Properties predicted by machine learning for materials that may not exist (not first-principles results):

Q: What does ML-r2SCAN+rVV10 give for the interface between Os(0001) and Ti2N(111) (anti-rutile structure) (remark: this method failed a lab check)?
A: The work of adhesion (at most twice the metal's surface energy) is 4.1 J/m².

Q: What does ML-r2SCAN+rVV10 give for the interface between Pt(001) and MoSi-ended Mo3Si(001) (A15 structure) (remark: this method failed a lab check)?
A: The work of adhesion (at most twice the metal's surface energy) is 4.9 J/m².